amorphous SiO2-SrO-MgO-La2O3 (38.3 mol% SrO, 10.4 mol% MgO and 3.6 mol% La2O3, balance SiO2); ML-r²SCAN (remark: a learned potential made the glass); formation energy: -3.17 eV atom⁻¹